{"compound": "monoclinic Cr₂(PO₄)I", "space_group": "P2₁/c", "method": "ML-HSE06", "predicted energy gap [eV]": 3.18}
{"compound": "Ni2Si on AlN(000-1)", "method": "ML-r2SCAN with HSE06 band edges", "remark": "this method failed a lab check", "Ec − EF at the interface [eV]": 2.58}
{"compound": "hexagonal AgZn₅ (30-31)", "space_group": "P6/mmm", "method": "ML-r2SCAN", "work function Φ [eV]": 4.35}
{"compound": "monoclinic Tl₃Ce₂BiS₆", "space_group": "C2/m", "method": "ML-r2SCAN+rVV10", "static relative permittivity": 28.8}
{"compound": "rhombohedral Ba₃Nb₂O₈ (01-15)", "space_group": "R-3", "method": "ML-r2SCAN+rVV10", "ionization energy [eV]": 6.26}
{"compound": "cubic Ni₁₃Al₁₂Si₁₆", "space_group": "Pm-3m", "method": "ML-r2SCAN", "predicted energy gap [eV]": 0.00}
{"compound": "monoclinic Li₁₀Pu₆Bi₄O₃₅", "space_group": "C2/m", "method": "ML-r2SCAN", "me* [m0]": 6.4}
{"compound": "RbNbMo2Se6", "space_group": "P-62m", "method": "ML-r2SCAN and r2SCAN+rVV10", "static relative permittivity": 11.3}